Read every value below as a machine-learned estimate of what the stated method would give, not as a calculation or measurement. Some random noise has been added.

What does estimated r2SCAN give for the relaxed adhesion energy (work per area to split the interface, minimized over which surface keeps the impurity) of an interface holding F at 11.7 atoms per nm² between CuAu(101) and Ru-ended RuSi(111) (caesium chloride structure) (remark: not checked against measurements)? 0.45 J/m2.
Using estimated r2SCAN+rVV10, we find that the relaxed work of separation for Zr-ended ZrB2(0001) (aluminium diboride structure) coated with Ag(111), with a sheet density of 1.3e15 O atoms per cm² at the boundary (remark: this method has passed no lab check, and failed one on pairs that react) is 0.8 J/m².
If estimated HSE06 is used for a pair of adjacent defects in hafnon, HfSiO4 comprising Re at a site normally held by Si and the B_Si substitutional defect, the resulting association energy (energy released on pairing, with all species neutral) is 1.92 eV.
The estimated r2SCAN prediction for the segregation energy (final minus initial energy as the dopant leaves the semiconductor interior for the best interface site) of interstitial Au at the ZrZn (relaxed from COD 1540230)/Ge(110) interface (remark: an idealized interface) is about -2.81 eV.
Checked the estimated r2SCAN best-site segregation energy for Se at a site normally held by Si at the interface of alpha-FeSi2 on Si(001) (remark: an idealized interface) and got about -1.4 eV.
Our estimated HSE06 estimate of the binding energy (cost of moving the two defects far apart, all species neutral) for the nearest-neighbour configuration of Te at a site normally held by As and an extra Sc atom between lattice sites in AlAs (F-43m) is 0.08 eV.
Modelling Ge on a host lattice site at the plane of contact between TaAl3 and Si(001) (remark: an idealized interface) with estimated r2SCAN, one finds that the energy of segregation (dopant at the optimal interface site minus dopant in the semiconductor) is about 0.12 eV.
Result for the nearest-neighbour pair of Cu substituting for Be and one Te atom in place of a host O atom in BeO, estimated HSE06 level, pair stabilization energy (energy saved by combining two neutral defects into a neutral complex): about 2.6 eV.
Result for the alpha-FeSi2/Si(001) interface with one Mo atom in an interstitial position (remark: an idealized interface), estimated r2SCAN level, segregation energy (final minus initial energy as the dopant leaves the semiconductor interior for the best interface site): -1.95 eV.
Note that the estimated r2SCAN+rVV10 relaxed separation energy per unit area for the Al(001)-on-Ga2O3(010) (β-gallia structure) interface carrying a sheet density of 2.9e14 H atoms per cm² (remark: this method failed a lab check: a work of adhesion's change between two substrates) is 2.0 J/m².
For lithium niobate-type LiNbO3(11-20) coated with Au(111), with 1.2e15 atoms/cm² of Ti at the boundary (remark: this method failed a lab check: a work of adhesion's change between two substrates), the relaxed work of separation (cost per unit area of detaching the film, with the impurity on the more favourable face) at the estimated r2SCAN+rVV10 level of theory is 3.05 J/m².
We consider Ru(0001)/lithium niobate-type LiTaO3(10-10) with F at a dose of 6.4e14 cm^-2 between film and substrate (remark: not checked against measurements), for which the estimated r2SCAN work of separation (relaxed separated slabs minus the joined interface, per unit area, with the impurity on its preferred side) is about 1.2 J/m².
Estimated neutral complex binding energy for the nearest-neighbour pair of the Br_Si substitutional defect and an interstitial Li atom in SiGe (estimated HSE06): 0.76 eV.
The interface segregation energy that estimated r2SCAN assigns to the Ta interstitial at the plane of contact between Sc5Si3 (Mn5Si3 type) and Si(111) (remark: an idealized interface) is -2.6 eV.
Turning to Zn on the Ge sublattice and substitutional Ru on the Ge site in adjacent positions in the SiGe lattice (remark: all defects neutral), the estimated HSE06 defect-defect binding energy amounts to 0.16 eV.
Here the interstitial detachment energy (cost of moving the added interstitial far from the cluster, all species neutral) for the Na_i defect attached to a vacancy with three Te on neighbouring lattice sites in germanium is given by estimated HSE06 as 0.6 eV.
The estimated HSE06 number for the defect binding energy (pair and separate parts all uncharged, positive means bound) of the Sn-on-Ge substitution immediately neighbouring the Ag-on-Ge substitution in Ge is 0.07 eV.
What does estimated r2SCAN give for the separation energy per unit area (after relaxation, impurity kept on the side that minimizes the energy) of the interface between Mo(110) and matlockite-type LaOCl(001) containing 1/2 ML of Ti (remark: not checked against measurements)? 0.5 J/m².
